Estimates, from a fitted model

Columns: ML-estimated band gap [eV]; ML-estimated compression modulus [GPa]; ML-estimated θ_D [K]
Sc₀.₉₉₅Lu₀.₀₀₅PO₄: 7.06, 173, 717
LiGaF₄ (#112): 8.87, 52, 435
AlN0.94Cd0.06: 5.40, 199, 852
Ga₀.₁Bi₁.₉Se₃: 0.64, 40.0, 168
Cs₂WSe₁.₆₃Cl₄.₃₇: 1.89, 12.6, 128
MnPS: 1.04, 78, 478
Zr₀.₆₈Sc₀.₃₂O₁.₉₀₀₉: 5.11, 174, 593
CsFe₃F₁₀: 3.80, 35.4, 321
NaSm(CO₃)₂: 5.81, 74, 416
LaYb2IO4: 3.20, 76, 271
Cs₃Al₂In₂Sb₄As: 0.95, 23.3, 164
Rb₁.₅₄Cu₁.₇Ti₆.₃O₁₆: 2.04, 129, 489
Au₀.₉₈Ni₀.₀₂P: 1.00, 81, 194
Bi₂S₀.₀₃Se₂.₉₇ (#62): 0.80, 35.3, 161
GaCl2.75Br0.25: 5.34, 10.1, 147
HS2O6: 7.00, 12.6, 260